Machine-learning estimates, not calculations

ML-HSE06 predicts that a nearest-neighbor pair of a Zn atom occupying a C site and Be replacing a Si atom in 4H-SiC has a complex binding energy, Be_Si(0) + Zn_C(+2) → Be_Si–Zn_C(+2) of 3.01 eV.